Machine-learning estimates, not calculations

Calculations on β-Ta2N(10-10) deposited on cubic Laves phase YPt2(110) with surrogate r2SCAN+rVV10 yield a work of separation of 3.5 J/m².
With surrogate r2SCAN+rVV10, we obtain for tetragonal Ir3Si(001) deposited on hexagonal TiB2(0001) a work of separation of 7.2 J/m².